- F6 H1 Ta1 (space group P-1, No. 2): ML-r2SCAN+rVV10 shifted to the HSE06 gap constringence 72
- Al1 Fe1 O6 Sc2 (space group R3, No. 146): ML-r2SCAN+U shifted to the HSE06 gap constringence 26.4
- Ge8 O24 Ra2 Yb3 (space group P2₁, No. 4): ML-r2SCAN shifted to the HSE06 gap constringence 31.5
- As3 Br1 O12 Pb5 (space group P6₃/m, No. 176): ML-r2SCAN shifted to the HSE06 gap constringence 23.9
- Br6 Hg2 Li1 Tl1 (space group P2/c, No. 13): ML-r2SCAN+rVV10 shifted to the HSE06 gap constringence 13.3
- C₄H₁₂MoO₁₀S₄ (space group P-1, No. 2): ML-r2SCAN+rVV10 shifted to the HSE06 gap constringence 10.6
- Al1 Cu2 In1 S4 (space group I-4, No. 82): ML-r2SCAN shifted to the HSE06 gap constringence 10.1
- AlHTe (space group P21): ML-r2SCAN+rVV10 shifted to the HSE06 gap constringence 11.6
- Al3 Gd3 Se4 Te7 Zn2 (space group P23, No. 195): ML-r2SCAN shifted to the HSE06 gap constringence 8.0
- Ba3 Lu2 Mg3 O11 Zr1 (space group C2/m, No. 12): ML-r2SCAN shifted to the HSE06 gap constringence 42.1
- Ga1 La2 O6 P1 (space group R3, No. 146): ML-r2SCAN+U shifted to the HSE06 gap constringence 23.7
- N15H10O3 (space group Cc): ML-r2SCAN+rVV10 shifted to the HSE06 gap constringence 17.7
- Cr4 F8 Fe2 O5 (space group P2₁, No. 4): ML-r2SCAN+U shifted to the HSE06 gap constringence 13.2
- B12 Cs1 H12 Na1 (space group P1, No. 1): ML-r2SCAN shifted to the HSE06 gap constringence 42.6
- Ca5Si2Sb2PtO13 (space group P42/mnm): ML-r2SCAN+U shifted to the HSE06 gap constringence 21.9
- Ca4OF6 (space group P42/nmc): ML-r2SCAN shifted to the HSE06 gap constringence 72
- Be1 C4 Mn1 N4 Te4 (space group I-4, No. 82): ML-r2SCAN shifted to the HSE06 gap constringence 8.5
- Ge1 O8 W2 (space group P2/c, No. 13): ML-r2SCAN shifted to the HSE06 gap constringence 25.6
- C₁₂H₁₇ScLi₄O₁₈ (space group P-1, No. 2): ML-r2SCAN+rVV10 shifted to the HSE06 gap constringence 34.3
- CsReOF6 (space group P21): ML-r2SCAN shifted to the HSE06 gap constringence 39.9
- C₇H₁₀Sb₃FNO₁₂Nb₃ (space group P-1, No. 2): ML-r2SCAN+rVV10 shifted to the HSE06 gap constringence 17.0
- Am1 Ca2 O6 Rb3 (space group C2/m, No. 12): ML-r2SCAN shifted to the HSE06 gap constringence 21.6
- Cr5 F20 K2 Na3 (space group Cm, No. 8): ML-r2SCAN+U shifted to the HSE06 gap constringence 65
- I4 K2 Sr1 (space group P4/nmm, No. 129): ML-r2SCAN+rVV10 shifted to the HSE06 gap constringence 25.8
- Cl3 La3 N2 (space group Cmmm, No. 65): ML-r2SCAN+rVV10 shifted to the HSE06 gap constringence 16.4
- C₈H₂₀InNO (space group P-1, No. 2): ML-r2SCAN+rVV10 shifted to the HSE06 gap constringence 43.9
- C₉H₁₆DyNaO₉ (space group P-1, No. 2): ML-r2SCAN+rVV10 shifted to the HSE06 gap constringence 63
- O3 Rb4 Zn1 (space group P-1, No. 2): ML-r2SCAN shifted to the HSE06 gap constringence 15.7
- Br4 Cs1 In2 P1 (space group Cmcm, No. 63): ML-r2SCAN+rVV10 shifted to the HSE06 gap constringence 9.0
- Al1 Cr1 O6 Sc2 (space group R-3, No. 148): ML-r2SCAN+U shifted to the HSE06 gap constringence 40.4
- MgZrF6 (space group Cmme): ML-r2SCAN shifted to the HSE06 gap constringence 86
- Ca1 H1 N1 O4 (space group P2₁/c, No. 14): ML-r2SCAN+rVV10 shifted to the HSE06 gap constringence 46.7